Task: estimate the ML-r2SCAN+rVV10 result for Na$_{2}$Li$_{2}$ZrSe$_{4}$ [I$\bar{4}$2m, tetragonal].
Answer: in-plane (ab) electron effective mass 1.36 m₀

Q: What does ML-r²SCAN give for SrZnTeSi$_{2}$ [I$\bar{4}$m2, tetragonal] (remark: probably metallic, and in good metals electrons carry most of the heat)?
A: The glass limit of κ$_{lat}$ is 0.617 W/mK.